{"compound": "monoclinic Zn26SnTe27", "space_group": "Cm", "method": "ML-r²SCAN+rVV10", "remark": "without LO-TO splitting", "highest zone-center phonon [cm-1]": 200}
{"compound": "orthorhombic V2As24O41", "space_group": "P222", "method": "ML-r²SCAN", "remark": "without LO-TO splitting", "highest zone-center phonon [cm-1]": 887}
{"compound": "Na4CeO4", "space_group": "C2/m", "method": "ML-r²SCANh", "remark": "without LO-TO splitting", "highest zone-center phonon [cm-1]": 543}
{"compound": "Au2Fe", "space_group": "I4/mcm", "method": "ML-r²SCAN", "remark": "without LO-TO splitting", "highest zone-center phonon [cm-1]": 205}
{"compound": "TaNb2Te5", "space_group": "C2/m", "method": "ML-r²SCAN+rVV10", "remark": "without LO-TO splitting", "highest zone-center phonon [cm-1]": 252}
{"compound": "triclinic MgZnGePbN4", "space_group": "P-1", "method": "ML-r²SCANh", "remark": "without LO-TO splitting", "highest zone-center phonon [cm-1]": 747}
{"compound": "monoclinic KSmAu2S6", "space_group": "P2_1", "method": "ML-r²SCAN", "remark": "without LO-TO splitting", "highest zone-center phonon [cm-1]": 490}
{"compound": "orthorhombic HoAsSe", "space_group": "Pnma", "method": "ML-r²SCAN", "remark": "without LO-TO splitting", "highest zone-center phonon [cm-1]": 210}
{"compound": "trigonal Sm2Ti3O9", "space_group": "P-3c1", "method": "ML-GGA-PBEsol", "remark": "without LO-TO splitting", "highest zone-center phonon [cm-1]": 782}
{"compound": "Ag3SBr", "space_group": "R3", "method": "ML-r²SCAN", "remark": "without LO-TO splitting", "highest zone-center phonon [cm-1]": 254}
{"compound": "monoclinic Ba3Ra3Ca2Rh2O12", "space_group": "C2/c", "method": "ML-r²SCAN", "remark": "without LO-TO splitting", "highest zone-center phonon [cm-1]": 657}
{"compound": "orthorhombic potassium hydrosulfide", "space_group": "Immm", "method": "ML-r²SCAN+rVV10", "remark": "without LO-TO splitting", "highest zone-center phonon [cm-1]": 2728}
{"compound": "CsTa3Ag2O5F8", "space_group": "R3", "method": "ML-r²SCAN", "remark": "without LO-TO splitting", "highest zone-center phonon [cm-1]": 916}
{"compound": "monoclinic SbAu2(RuO4)4", "space_group": "C2/m", "method": "ML-r²SCAN", "remark": "without LO-TO splitting", "highest zone-center phonon [cm-1]": 767}
{"compound": "tetragonal BaPr2Sc2O7", "space_group": "P4_2/mnm", "method": "ML-r²SCAN", "remark": "without LO-TO splitting", "highest zone-center phonon [cm-1]": 703}
{"compound": "monoclinic CuAgS4O4", "space_group": "P2_1", "method": "ML-r²SCAN+rVV10", "remark": "without LO-TO splitting", "highest zone-center phonon [cm-1]": 1081}
{"compound": "orthorhombic Ba2LaCu2AuO7", "space_group": "Ima2", "method": "ML-r²SCAN", "remark": "without LO-TO splitting", "highest zone-center phonon [cm-1]": 620}
{"compound": "TlBi2Br7", "space_group": "P-1", "method": "ML-r²SCAN+rVV10", "remark": "without LO-TO splitting", "highest zone-center phonon [cm-1]": 184}
{"compound": "monoclinic Nb4Si3", "space_group": "C2/c", "method": "ML-r²SCAN", "remark": "without LO-TO splitting", "highest zone-center phonon [cm-1]": 442}
{"compound": "monoclinic Dy2Te4O11", "space_group": "C2/c", "method": "ML-r²SCAN+U", "remark": "without LO-TO splitting", "highest zone-center phonon [cm-1]": 798}
{"compound": "orthorhombic TiAlSi", "space_group": "Cmcm", "method": "ML-r²SCAN", "remark": "without LO-TO splitting", "highest zone-center phonon [cm-1]": 417}
{"compound": "Y2Pd4O11", "space_group": "C2/c", "method": "ML-r²SCAN", "remark": "without LO-TO splitting", "highest zone-center phonon [cm-1]": 687}
{"compound": "triclinic calcium pyroborate", "space_group": "P-1", "method": "ML-r²SCAN", "remark": "without LO-TO splitting", "highest zone-center phonon [cm-1]": 1461}
{"compound": "monoclinic Bi3Te4O10Cl5", "space_group": "C2/m", "method": "ML-HSE", "remark": "without LO-TO splitting", "highest zone-center phonon [cm-1]": 789}
{"compound": "orthorhombic Ti4Sn11WO32", "space_group": "Fmm2", "method": "ML-r²SCANh", "remark": "without LO-TO splitting", "highest zone-center phonon [cm-1]": 805}
{"compound": "Au2AlInSe4", "space_group": "I-42m", "method": "ML-r²SCAN", "remark": "without LO-TO splitting", "highest zone-center phonon [cm-1]": 348}
{"compound": "rhombohedral Ba4SrMn3O12", "space_group": "R-3m", "method": "ML-r²SCAN+U", "remark": "without LO-TO splitting", "highest zone-center phonon [cm-1]": 755}
{"compound": "CaBi2ZrS6", "space_group": "C2", "method": "ML-HSEsol", "remark": "without LO-TO splitting", "highest zone-center phonon [cm-1]": 322}
{"compound": "orthorhombic Hg2ZnS3", "space_group": "Imm2", "method": "ML-r²SCAN+rVV10", "remark": "without LO-TO splitting", "highest zone-center phonon [cm-1]": 306}
{"compound": "monoclinic BaVO2(SbO4)", "space_group": "C2", "method": "ML-r²SCAN", "remark": "without LO-TO splitting", "highest zone-center phonon [cm-1]": 826}
{"compound": "triclinic Rb3Ba13Hg3Bi9", "space_group": "P1", "method": "ML-r²SCAN+rVV10", "remark": "without LO-TO splitting", "highest zone-center phonon [cm-1]": 123}
{"compound": "rhombohedral Sc3MgCo2", "space_group": "R-3m", "method": "ML-r²SCAN", "remark": "without LO-TO splitting", "highest zone-center phonon [cm-1]": 275}